Surrogate-model predictions

| formula | functional | remark | interfacial work of separation [J/m^2] |
|---|---|---|---|
| Ag(100)/Cu2ZnGeTe4(001) interface | surrogate r2SCAN+rVV10 | this method failed a lab check: work of separation | 1.32 |
| CsPbCl3(100)/BAs(110) interface | surrogate r2SCAN+rVV10 | - | 0.41 |
| In(110)/AgGaTe2(101) interface | surrogate r2SCAN+rVV10 | this method failed a lab check: work of separation | 0.72 |
| PtSn(10-10)/TaC(100) interface | surrogate r2SCAN+rVV10 | - | 1.26 |
| Fm-3m Pb(110) on P-6m2 WC(10-10) | surrogate r2SCAN+rVV10 | - | 1.62 |
| Fm-3m Rb2O(100) on Pnma Sr2Sn(100) | surrogate r2SCAN+rVV10 | - | 1.02 |
| ZrTe3(10-1)/Bi(0001) interface | surrogate r2SCAN+rVV10 | - | 0.42 |
| WSe2(0001)/4H SiC(10-10) interface | surrogate r2SCAN+rVV10 | - | 0.51 |